Neural-network predictions for possibly hypothetical materials (not calculations)

Fr₃Cs₃Bi₂Br₁₂ (C2/m, No. 12) was studied in ML-r2SCAN and r2SCAN+rVV10, where its static dielectric constant equals 8.